# Predictions of a model fitted to DFT

compound	symmetry	theory	remark	result
CoScO3	C2221	ML-r²SCAN+U+rVV10	-	maximum atomic magnetic moment μ_max 2.49 μ_B
Al4CoFe	P4/mmm	ML-r²SCAN	-	σ_abs/V for a small spherical nanoparticle in water at λ = 400–700 nm 8.96 μm²/μm³
Nb5HfN6	P4/nmm	ML-r²SCAN	-	ε2^inter(0.75 eV) 55
Mo4SnCa4P4	P4/nmm	ML-r²SCAN	-	longitudinal acoustic velocity 5.09 km/s
InCrO4Cl	C2/m	ML-r²SCAN	-	MFA critical temperature Tc 39 K
Rh5CoNb2	Amm2	ML-r²SCAN	-	Pugh ratio (K/G) 2.08
PtPd2Zn	P4/mmm	ML-r²SCAN	-	solar-weighted absorptance of an optically thick sample 29.4 %
AlH3	Pnnm	ML-r²SCAN	-	modulus of elasticity 76 GPa
Ga2HfFe2	R-3m	ML-r²SCAN	-	ε2^inter(0.75 eV) 40.1
Sc2Mg2C	R-3m	ML-r²SCAN	-	root mean square (RMS) electron velocity on the Fermi surface 4.71 ×10⁵ m/s
HfPtZn4	P6/mmm	ML-r²SCAN	-	B 138 GPa
Sc2WO6	P42/mnm	ML-r²SCAN	-	IR intensity summed over all modes 14896 km/mol
MoBiO4	C2/c	ML-r²SCAN	-	magnetic energy difference ΔE = E_other − EFM (lowest-energy other order) 2 meV per magnetic atom
Tl3Hg2CaF9	P-3m1	ML-r²SCAN+U	-	ρ_calc 7.52 g/cm³
GaAgGe3	C2/m	ML-r²SCAN	-	ε2^inter(1.5 eV) 21.1
Bi3Sb4As3H6O18	Fmm2	ML-r²SCAN shifted to the HSE06 gap	-	direct-transition absorption coefficient α(589 nm) 0.0 per μm
V2Ir2O7	C2/c	ML-r²SCAN+U	-	stiffness coefficient c12 115 GPa
LiIO2F2	Pca2_1	ML-r²SCAN	-	ΔEf with SOC -1.57 eV atom⁻¹
NiZnMg2La	I4mm	ML-r²SCAN	-	σ_abs/V for a small spherical nanoparticle in water at λ = 700–1350 nm 4.94 μm²/μm³
AgSi5Te6	C2/m	ML-r²SCAN+rVV10	-	root mean square (RMS) electron velocity on the Fermi surface 4.89 ×10⁵ m/s
MgBa2F6	I4/mmm	ML-r²SCAN	-	highest phonon frequency ω_max 560 cm-1
In3O5	Cmcm	ML-r²SCAN	-	electron polaron binding energy 76 meV
In2Au2Pt3	R-3m	ML-r²SCAN	probably metallic, and in good metals electrons carry most of the heat	lower limit of lattice thermal conductivity 0.476 W/m-K
BeTl2GeTe4	I-42m	ML-r²SCAN+rVV10 shifted to the HSE06 gap	-	refractive index perpendicular to the c axis at 589 nm 3.93